Surrogate-model predictions

Ag(100) covered by YZn(110) by ML-r2SCAN+rVV10 -> interface separation energy 2.44 J m-2
TlAgTe(001) covered by MgPdF6(0001) by ML-r2SCAN+rVV10 -> interface separation energy 1.48 J m-2
Be(0001) coating on SrVO3(110) by ML-r2SCAN+rVV10 (remark: this method has passed no lab check, and failed one on pairs that react) -> work of interfacial separation per unit area 1.78 J m-2
P63/mmc NbSe2(0001) on I4/mmm WSi2(110) by ML-r2SCAN+rVV10 -> interface separation energy 1.35 J m-2
LaCu2(0001) covered by NbGe2(10-11) by ML-r2SCAN+rVV10 -> interface separation energy 2.77 J m-2
Ta(110) covered by NbGa3(101) by ML-r2SCAN+rVV10 -> interface separation energy 3.93 J m-2
Hf2Si(211) covered by MnGa(001) by ML-r2SCAN+rVV10 -> interface separation energy 3.75 J m-2
Sc(0001) coating on NbC(001) by ML-r2SCAN+rVV10 (remark: this method has passed no lab check, and failed one on pairs that react) -> work of interfacial separation per unit area 3.17 J m-2